Compound; Space group; Theory; Result
AlIn₂Cu₃As₆Pd₆; P6₃/mmc; ML-r2SCAN+rVV10; plasma frequency 3.8 eV
Mg₅Ti₁₄Al₁₄In₂₂; R3̄m; ML-r2SCAN, from the Fermi surface; mean plasma frequency 1.9 eV
La9Be4Ni30Bi3; R-3m; ML-r²SCAN; plasma frequency 1.7 eV
La₃SiTe₂; Fddd; ML-r2SCAN+rVV10; plasma frequency 2.9 eV
Ho5S7; C2/m; ML-r²SCAN; plasma frequency 2.2 eV
YSc₂Pd₆; P6/mmm; ML-r²SCAN; plasma frequency 4.2 eV
Hf₂Ta₅W₆; R3̄m; ML-r²SCAN; plasma frequency 4.4 eV
ScFe₂RhP₂; Pmc2₁; ML-r²SCAN; plasma frequency 1.1 eV